Machine-learning estimates (not calculations)

At the ML-r²SCAN level, the BaBi2B2O7(0001) surface (space group R32) shows an ionization energy of 4.7 eV.
According to ML-r²SCAN, the Dy3InS6(011) surface (space group P212121) (remark: 4f levels left out) has an ionization energy of 6.0 eV.
According to ML-r²SCAN, the LiAu2Sc2TaO6(02-1) surface (space group P-1) has an ionization energy of 4.8 eV.
According to ML-r²SCAN+rVV10, the (010) surface of LaF2Cl (space group Cmcm) has an ionization energy of 8.4 eV.
According to ML-r²SCAN, the La2MnScS6(11-3) surface (space group P21/c) has an ionization energy of 5.6 eV.
At the ML-r²SCAN+U level, the BiScO3(110) surface (space group Pna21) shows an ionization energy of 5.4 eV.
At the ML-r²SCAN level, the (001) surface of AgHfGaSe2S2 (space group Imm2) shows an ionization energy of 5.8 eV.
At the ML-r²SCAN+rVV10 level, the FePO4(116) surface (space group I41/amd) shows an ionization energy of 7.7 eV.
According to ML-r²SCAN+rVV10, the ordered Ga0.5Al0.5SiAs(10-10) surface (space group P3m1) has an ionization energy of 5.1 eV.
At the ML-r²SCAN level, the (12-32) surface of Cd7Te6S (space group R3m) shows an ionization energy of 5.6 eV.
At the ML-r²SCAN+D4 level, the LiHSeO4(010) surface (space group Pc) shows an ionization energy of 8.1 eV.
At the ML-r²SCAN level, the ordered Ga0.75Al0.25P(101) surface (space group I-42m) shows an ionization energy of 5.5 eV.
At the ML-r²SCAN level, the MnAl2Mo2O12(100) surface (space group Pbcn) shows an ionization energy of 7.8 eV.
At the ML-r²SCAN level, the Sr2CaB2N4(11-20) surface (space group R-3m) shows an ionization energy of 2.9 eV.
At the ML-r²SCAN+D4 level, the Dy3Ag3Bi4(321) surface (space group I-43d) (remark: 4f levels left out) shows an ionization energy of 4.4 eV.
According to ML-r²SCAN, the Ni2As2O7(010) surface (space group C2/m) has an ionization energy of 7.2 eV.
At the ML-r²SCAN+rVV10 level, the (100) surface of Ca3PN (space group Pnma) shows an ionization energy of 2.1 eV.
At the ML-r²SCAN+D4 level, the Te2S3Cl2(001) surface (space group P-1) shows an ionization energy of 6.6 eV.
According to ML-r²SCAN, the (010) surface of Bi4B6O15 (space group C2/c) has an ionization energy of 6.1 eV.
At the ML-r²SCAN level, the PrAcMo2N6(010) surface (space group Pc) (remark: 4f levels left out) shows an ionization energy of 5.0 eV.
According to ML-r²SCAN, the SrSiO3(100) surface (space group C2/c) has an ionization energy of 5.7 eV.
According to ML-r²SCAN+rVV10, the Cs6SrCl8(10-11) surface (space group R-3) has an ionization energy of 5.8 eV.
At the ML-DFT-LDA level, the BaGeO2(100) surface (space group P1) shows an ionization energy of 3.8 eV.
According to ML-r²SCAN+rVV10, the Sr2Ga2Te3(10-17) surface (space group R-3m) has an ionization energy of 3.8 eV.
According to ML-r²SCAN, the RaLa2ZnTe5(111) surface (space group I4/mcm) has an ionization energy of 4.9 eV.
According to ML-r²SCAN, the NaLiMnSe2(11-20) surface (space group P3m1) has an ionization energy of 4.8 eV.
At the ML-r²SCAN+U level, the MgFeAlO4(015) surface (space group Imma) shows an ionization energy of 5.7 eV.
According to ML-r²SCAN, the CuPS3(001) surface (space group P42/mnm) has an ionization energy of 5.6 eV.
According to ML-r²SCAN, the CuLaSiO3N(101) surface (space group P212121) has an ionization energy of 4.6 eV.
According to ML-r²SCAN+rVV10, the Cs2RaTe2(010) surface (space group Ibam) has an ionization energy of 3.7 eV.
At the ML-r²SCAN level, the Cu2ZnSiO2S2(010) surface (space group Pc) shows an ionization energy of 5.0 eV.
According to ML-r²SCAN+rVV10, the (110) surface of K2ScAlTe4 (space group I-42m) has an ionization energy of 3.6 eV.